Surrogate-model predictions

| formula | space group | system | method | result |
|---|---|---|---|---|
| 4H-SiC | - | Sc_Si-O_i complex | ML-predicted HSE06 | association energy for Sc_Si(0) + O_i(0) → Sc_Si–O_i(0) 1.33 eV |
| rutile SnO2 | - | Al on the Sn site paired with W in place of one Sn atom | surrogate HSE06 | binding energy when E_F lies at the valence band's top 0 eV |
| diamond-cubic Ge | Fd-3m | Zn_Ge-C_i complex | estimated HSE06 | E_B (neutral) 1.55 eV |
| rutile GeO2 | P42/mnm | complex of a Ge vacancy and the Ge vacancy | ML-estimated HSE06 | binding energy (positive if they attract) (v_Ge(-1) + v_Ge(-1) → v_Ge–v_Ge(-2)) 1.64 eV |
| zinc-blende AlAs | - | Cl on As's site next to interstitial Ni | ML-predicted HSE06 | neutral complex dissociation energy 0.46 eV |
| bixbyite In2O3 | - | Se-on-O substitution adjacent to Zr on the In sublattice | ML-predicted HSE06 | binding energy (Fermi level at the conduction band's bottom) -0.14 eV |
| SiGe, ordered as zinc blende (the real alloy is random) | - | one Na atom in an interstitial position and Sc occupying one Si site on neighbouring sites | ML-HSE06 | binding energy of the 0 complex 0.52 eV |
| polar orthorhombic HfO2 | - | Co_i-F_i complex | ML-predicted HSE06 | neutral binding energy 3.56 eV |
| bulk 2H-MoS2 | - | nearest-neighbour pair of a single F atom replacing S and Se on the S sublattice | ML-HSE06 | binding energy (attraction positive) for F_S(-1) + Se_S(0) → F_S–Se_S(-1) 0.11 eV |
| β-Ga2O3 | C2/m | In_Ga-Mo_Ga complex | estimated HSE06 | energy gain upon In_Ga(0) + Mo_Ga(0) → In_Ga–Mo_Ga(0) 0 eV |
| zinc-blende InP | - | one As atom in place of a host In atom paired with B substituting for In at nearest-neighbour distance | estimated HSE06 | neutral binding energy 0.13 eV |
| monoclinic ZrO2 | - | In substituting for Zr next to Y replacing a Zr atom | surrogate HSE06 | complex binding energy, In_Zr(0) + Y_Zr(0) → In_Zr–Y_Zr(0) 1.16 eV |